{"formula": "magnesium telluride/CdₓMg₁₋ₓTe (x = 0.9375) heterojunction grown on CdTe(001)", "xc": "ML-HSE06 with spin–orbit coupling", "remark": "this method failed a lab check", "hole barrier from the first layer into the second [eV]": -0.62}
{"formula": "Ir₂K₆O₉", "sg": "Cm, No. 8", "case": "(312̄) face", "xc": "ML-r2SCAN+rVV10", "ionization potential [eV]": 3.44}
{"formula": "CaPtBi2", "sg": "P4/nmm", "case": "(103) surface", "xc": "ML-r2SCAN", "work function [eV]": 3.91}
{"formula": "amorphous lead strontium phosphorus oxide (Pb₀.₅₈Sr₀.₃₅P₀.₀₇O₁.₁₀₅)", "xc": "ML-r2SCAN+rVV10", "remark": "a learned potential made the glass", "density [g/cm³]": 6.76}
{"formula": "NbP₂Se₈", "sg": "Cmce, No. 64", "xc": "ML-r2SCAN+rVV10", "remark": "without LO-TO splitting", "highest zone-center phonon frequency [cm⁻¹]": 492}
{"formula": "largely disordered Tl3Mg on amorphous HfO2", "xc": "ML-r2SCAN", "remark": "a learned potential made the glass", "unrelaxed work of separation [J/m²]": 1.06}
{"formula": "GeP₄Si₂", "sg": "C2, No. 5", "case": "As incorporated on the P sublattice (As_P), growth conditions giving the lowest defect formation energy", "xc": "ML-r2SCAN+rVV10 with HSE06 band edges", "remark": "further charges may be stable", "formation energy with Fermi level in mid gap [eV]": 0.08}
{"formula": "AuAl2 on AlN(0001)", "xc": "ML-r2SCAN with HSE06 band edges", "remark": "this method failed a lab check", "electron barrier [eV]": 2.50}
{"formula": "Cd₂Cs₃KPb₂", "sg": "Pm, No. 6", "case": "neutral K-site vacancy (V_K), K-rich conditions", "xc": "ML-r2SCAN", "formation energy [eV]": 1.01}
{"formula": "Cl₃Cu₂K", "sg": "Cmcm, No. 63", "xc": "ML-HSE06", "predicted band gap [eV]": 3.46}
{"formula": "Mn₆Mo₆O₂₇Tl", "sg": "P6₃/mmc, No. 194", "xc": "ML-r2SCAN+U+rVV10", "predicted band gap [eV]": 0.36}
{"formula": "B₄CoY", "sg": "Cmmm, No. 65", "case": "(221) face", "xc": "ML-r2SCAN", "work function [eV]": 3.96}
{"formula": "KGaGeS4", "sg": "P21", "xc": "ML-r2SCAN", "bulk modulus [GPa]": 18.8}
{"formula": "interface between chromium(110) and yttrium orthovanadate (100)", "xc": "ML-r2SCAN+rVV10 with HSE06 band edges", "electron barrier [eV]": 0.38}
{"formula": "Be₂CoCuO₄", "sg": "P3̄m1, No. 164", "case": "temp. 300 K", "xc": "ML-r2SCAN+U", "isotopically pure lattice thermal conductivity [W/(m K)]": 123}
{"formula": "two-layer TaOsSe₄", "xc": "ML-r2SCAN+rVV10", "remark": "this method failed a lab check", "work of separation [J/m²]": 0.356}
{"formula": "Co₁₂Ga₆Pd", "sg": "R3̄m, No. 166", "xc": "ML-r2SCAN", "shear modulus [GPa]": 71}
{"formula": "1L tungsten diselenide/nickel(110)", "xc": "ML-r2SCAN+rVV10", "unrelaxed work of separation [J/m²]": 1.23}
{"formula": "Sr6Rh3Se10O5", "sg": "I4/mmm", "xc": "ML-HSE06, on the structure from r2SCAN", "electronic permittivity in HSE06": 8.5}
{"formula": "CaSe₅Zn₄", "sg": "P3m1, No. 156", "case": "(112̄0) face", "xc": "ML-r2SCAN", "adsorption energy of Cl by r2SCAN [eV]": -0.15}
{"formula": "Al₂Ge₂Hf", "sg": "P3̄m1, No. 164", "case": "neutral Ge-site vacancy (V_Ge), Ge-rich conditions", "xc": "ML-r2SCAN", "formation energy [eV]": 0.76}
{"formula": "gallium arsenide/AlP₁₋ₓSbₓ (x = 0.1875) heterojunction grown on Ge(001)", "xc": "ML-HSE06 with spin–orbit coupling", "remark": "this method failed a lab check", "electron barrier from the first layer into the second [eV]": -0.22}
{"formula": "amorphous Al66Y19S15 oxide", "xc": "ML-r2SCAN", "remark": "a learned potential made the glass", "formation energy [eV/atom]": -3.17}
{"formula": "1L WSi₂N₄/tantalum(110)", "xc": "ML-r2SCAN+rVV10", "unrelaxed work of separation [J/m²]": 0.34}